Neural-network predictions (not simulated directly)

Compound & Symmetry & System & Functional & Remark & Result \\
\hline
BaLi2Ta2O7 & Immm & - & ML-r2SCAN & without LO-TO splitting & highest zone-center phonon 857 cm⁻¹ \\
CsCoScF$_6$ & C2/m, monoclinic & - & ML-HSE06 & - & estimated band gap 5.00 eV \\
RbPbBi & Pnma, orthorhombic & - & ML-HSE06+D3 & - & formation energy -0.30 eV per atom \\
Cs$_2$LiCr(CS)$_6$ & C2/m, monoclinic & - & ML-r2SCAN & - & electron effective mass 4.2 electron masses \\
double-layer CuBr & - & - & ML-r2SCAN+rVV10 & this method failed a lab check & work of separation 0.279 J/m² \\
NaH6SeO6F & R3 & at 300 K & ML-r2SCAN+rVV10 & - & isotopically pure lattice thermal conductivity 1.46 W/(m K) \\
Fr$_2$LiSbBr$_6$ & Fm$\bar{3}$m, cubic & - & ML-r2SCAN+rVV10 & - & electron effective mass 0.49 electron masses \\
Rb$_2$Mg(TeO$_3$)$_2$ & R$\bar{3}$m, rhombohedral & - & ML-r2SCAN & - & bulk modulus 41.6 GPa \\
Li$_2$ZnPd$_3$O$_8$ & R$\bar{3}$m, rhombohedral & - & ML-HSE06 & - & estimated band gap 2.75 eV \\
As2SeS2 & P21/c & (010) surface & ML-r2SCAN+rVV10 & - & ionization energy 5.66 eV \\
N impurity in Al at T = 550 K & - & - & ML-r2SCAN & - & free energy of segregation to grain boundaries -0.36 eV \\
Ga$_2$GeO$_5$ & P$\bar{1}$, triclinic & neutral vacant oxygen site, in the oxygen-rich limit & ML-r2SCAN & - & formation energy 3.83 eV \\